# Machine-learning estimates for known or invented materials

Within ML-r2SCAN, Sn2Bi2Se7 (Fd-3m) is found to have a net spin moment of 0.000 μB per atom.
HgAl2SiAs4 (I212121) was studied in ML-r2SCAN, where its net spin moment equals 0.000 μB per atom.
Within ML-r2SCAN, Th3ZrNi4 (Pmm2) is found to have a net spin moment of 0.000 μB per atom.
manganese(III) sulfate (P-1) was studied in ML-r2SCAN+U+rVV10, where its net spin moment equals 0.001 μB per atom.
Within ML-r2SCAN+rVV10, Np2NiS5 (R-3m) is found to have a net spin moment of 0.465 μB per atom.
TlNi3O6 (Cmcm) was studied in ML-r2SCANh, where its net spin moment equals 0.003 μB per atom.
Sc4As3 (I-43d) was studied in ML-r2SCAN+D4, where its net spin moment equals 0.326 μB per atom.
Within ML-r2SCAN+rVV10, Nd4AlSe3 (I4/mmm) (remark: 4f moments left out) is found to have a net spin moment of 0.000 μB per atom.
Within ML-r2SCAN+rVV10, Rb5As6F (P-6m2) is found to have a net spin moment of 0.000 μB per atom.
Within ML-HSE06, Os2AlGe (Fm-3m) is found to have a net spin moment of 0.000 μB per atom.
lithium superoxide (Pnnm) was studied in ML-HSE06, where its net spin moment equals 0.000 μB per atom.
Sr3InO (C2/m) was studied in ML-r2SCAN+rVV10, where its net spin moment equals 0.001 μB per atom.
Within ML-r2SCAN, In6Ga7BiP14 (R3) is found to have a net spin moment of 0.000 μB per atom.
Ba8Ag2CaS5 (I4/mmm) was studied in ML-r2SCAN+rVV10, where its net spin moment equals 0.001 μB per atom.
Nd2Fe2O5S2 (C2/m) was studied in ML-r2SCAN (remark: 4f moments left out), where its net spin moment equals 0.000 μB per atom.
Cs2GdYO4 (P21) was studied in ML-r2SCAN, where its net spin moment equals 0.001 μB per atom.